Surrogate-model predictions

compound, symmetry, system, functional, remark, E_CBM - E(+1/+2) [eV]
4H-SiC, No. 186, defect pair of Fe replacing C and N in an interstitial position, surrogate HSE06 hybrid DFT, shallow levels aren't counted, 2.89